Within ML-DFT (r2SCAN), a Mo₃Mg/a-HfSiO₄ stack (remark: a learned potential made the glass) is found to have an unrelaxed work of separation of 1.5 J m⁻².
a CrTa/a-HfSiO₄ stack, interfacial oxygen 4.5 nm⁻² was studied in ML-DFT (r2SCAN) (remark: a learned potential made the glass), where its unrelaxed work of separation equals 1.7 J m⁻².
Within ML-DFT (r2SCAN), an Y₃Sc/a-HfO₂ stack (remark: a learned potential made the glass) is found to have an unrelaxed work of separation of 4.1 J m⁻².
a crystalline W₃ZnN₄/a-ZrO₂ stack was studied in ML-DFT (r2SCAN) (remark: a learned potential made the glass), where its unrelaxed work of separation equals 1.9 J m⁻².
Within ML-DFT (r2SCAN), a Ca₃Ta/a-HfO₂ stack, interfacial oxygen 7 nm⁻² (remark: a learned potential made the glass) is found to have an unrelaxed work of separation of 3.0 J m⁻².
Within ML-DFT (r2SCAN), a crystalline ZrWC₂/a-HfO₂ stack, interfacial oxygen 7 nm⁻² (remark: a learned potential made the glass) is found to have an unrelaxed work of separation of 2.6 J m⁻².
an OsZr/a-HfO₂ stack, interfacial oxygen 4.5 nm⁻² was studied in ML-DFT (r2SCAN) (remark: a learned potential made the glass), where its unrelaxed work of separation equals 3.8 J m⁻².
crystalline W3ZrC4 on amorphous HfO2 was studied in ML-DFT (r2SCAN) (remark: a learned potential made the glass), where its unrelaxed work of separation equals 1.8 J m⁻².